Surrogate-model predictions

{"formula": "hexagonal TiB2(10-11) on top of monoclinic TaSe3(001)", "xc": "ML-r²SCAN+rVV10", "work of separation [J/m²]": 1.42}
{"formula": "P63/mmc NiSb(10-11) on Pnnm RuSb2(110)", "xc": "ML-r²SCAN+rVV10", "remark": "this method failed a lab check: work of separation", "work of separation [J/m²]": 1.8}
{"formula": "tetragonal Pd4Se(100) on top of cubic MgSe(100)", "xc": "ML-r²SCAN+rVV10", "remark": "this method failed a lab check: work of separation", "work of separation [J/m²]": 1.62}
{"formula": "hexagonal Co(0001) on top of cubic Ca(110)", "xc": "ML-r²SCAN+rVV10", "work of separation [J/m²]": 2.47}
{"formula": "tetragonal Hf2Ge(211) on top of AlB2-type ThNi2(0001)", "xc": "ML-r²SCAN+rVV10", "work of separation [J/m²]": 4.27}
{"formula": "monoclinic Ta2O5(110) on top of orthorhombic RuSb2(110)", "xc": "ML-r²SCAN+rVV10", "work of separation [J/m²]": 0.61}
{"formula": "hexagonal MgB2(10-11) on top of cubic CrN(100)", "xc": "ML-r²SCAN+rVV10", "remark": "this method failed a lab check: work of separation", "work of separation [J/m²]": 1.88}
{"formula": "L12 ThRh3(100) on top of cubic Li2AgSb(100)", "xc": "ML-r²SCAN+rVV10", "remark": "this method failed a lab check: work of separation", "work of separation [J/m²]": 2.97}
{"formula": "ZnTiO3(10−14) covered by Ba(110)", "xc": "ML-r²SCAN+rVV10", "remark": "this method failed a lab check: a work of adhesion's change between two substrates", "work of separation [J/m²]": 1.55}
{"formula": "fcc Cu(100) on top of hexagonal SrPd5(0001)", "xc": "ML-r²SCAN+rVV10", "work of separation [J/m²]": 3.53}
{"formula": "monoclinic PrCuS2(001) on top of post-perovskite CaPtO3(010)", "xc": "ML-r²SCAN+rVV10", "work of separation [J/m²]": 2.5}
{"formula": "tetragonal Mo2N(001) on top of orthorhombic FeAl6(100)", "xc": "ML-r²SCAN+rVV10", "work of separation [J/m²]": 3.13}
{"formula": "cubic CoAl(110) on top of L12 ScRh3(110)", "xc": "ML-r²SCAN+rVV10", "work of separation [J/m²]": 4.56}
{"formula": "Fm-3m Ni(100) on Fm-3m ScS(100)", "xc": "ML-r²SCAN+rVV10", "work of separation [J/m²]": 2.43}
{"formula": "hexagonal AgCoO2(0001) on top of P-AuBr(001)", "xc": "ML-r²SCAN+rVV10", "work of separation [J/m²]": 0.78}
{"formula": "hexagonal MoC(10-10) on top of face-centered cubic Ac(111)", "xc": "ML-r²SCAN+rVV10", "work of separation [J/m²]": 3.44}